Every entry in this file is a machine-learned estimate of what the listed functional would return, not a calculated or measured result. Some random noise has been added.

For reference, the ML-estimated r2SCAN work of separation (relaxed, with the impurity staying on whichever surface gives the lower energy) for Pb(001) deposited over hydrogen at 1.44 monolayer coverage on RhSi(110) (remark: not checked against measurements) is 0.07 J/m^2.
What does ML-estimated HSE06 give for the binding energy (positive if they attract) (between neutral defects) of a Hf_i-Fe_Si pair in Si-I? 2.08 eV.
The ML-estimated r2SCAN number for the interfacial segregation energy of substitutional aluminum at the interface that Si(110) forms with Au₂Ga (relaxed from COD 1510410) (remark: an idealized interface) is -0.9 eV.
Our ML-estimated r2SCAN estimate of the best-site segregation energy (interface minus semiconductor interior) for tin substituting for Si at the buried interface of Ta₂Ni-covered Si(111) (remark: an idealized interface) is -0.59 eV.
The ML-estimated r2SCAN+rVV10 functional places the relaxed film-substrate work of separation for Al₃Sc(111) in contact with Al-terminated Ta₂AlC(0001) across an interface containing 11.3 atoms of boron per square nanometre (remark: this method has passed no lab check, and failed one on pairs that react) at 2.7 J/m^2.
ML-estimated HSE06 puts the pairing energy for neutral defects (isolated defects minus complex) for a nearest-neighbor As_O–Cd_Zn pair in B4 ZnO at 0.3 eV.
Turning to a pair made of an interstitial vanadium atom and a selenium dopant on a nitrogen site in h-BN (#194), the ML-estimated HSE06 binding energy (positive if they attract) (between neutral defects) amounts to about 0.6 eV.
The ML-estimated r2SCAN segregation energy per dopant atom for the P_Si substitutional defect at an interface site in the Pd₃Sn/SiGe(001) stack (remark: an idealized interface) is -0.9 eV.
The ML-estimated HSE06 binding energy (positive if they attract) (between neutral defects) for a Ta interstitial defect neighboring a Ru interstitial defect (Ta_{i}–Ru_{i}) in Ge is about 1.5 eV.
Result for the (Zn$_{Ti}$–Zr$_{i}$) defect complex in anatase (titanium dioxide), ML-estimated HSE06 level, binding energy E$_{b}$ (neutral pair from neutral constituents, energy released on pairing): 4.9 eV.
In the case of a layer of Cd(0001) on a substrate of CoSi(110) with manganese at an areal density of 2.5 nm^-2 sandwiched between them (remark: this method has passed no lab check, and failed one on pairs that react), the relaxed interfacial work of separation from ML-estimated r2SCAN+rVV10 is 1.7 J/m^2.
Density functional theory with ML-estimated HSE06 puts the association energy (neutral pair from neutral constituents, > 0 is attractive) for Li on Ge's site next to Pd on Ge's site in diamond-cubic Ge (Fd-3m) at 1.4 eV.
ML-estimated r2SCAN | the Bi_Ge substitutional defect at the Ge(110) face beneath a layer of YSi (remark: an idealized interface) | segregation energy per atom (most stable interface position minus a position inside the semiconductor) | -1.70 eV
Modelling the Li_Zn–Hf_i pair in zinc telluride (ZnTe) with ML-estimated HSE06, one finds that the binding energy of the complex for neutral defects (> 0 is attractive) is about 2.60 eV.
The value we adopt for the ML-estimated r2SCAN energy of segregation (dopant at the optimal interface site minus dopant in the semiconductor) of substitutional bismuth on the Si site at the junction of Nb₃Sn and Si(110) (remark: an idealized interface) is -1.4 eV.
As for a complex of Cu at a substitutional site and Cr at an interstitial site in silicon-I, the binding energy (positive if they attract) (between neutral defects) with ML-estimated HSE06 comes out at 2.0 eV.
